Estimates for ideal, clean interfaces

Ba3As14 (010) (P2_1/c) deposited on ScAlN2 (110) (Pmc2_1) [wurtzite (10-10)] by surrogate r²SCAN+rVV10 -> separation work 0.9 J m⁻²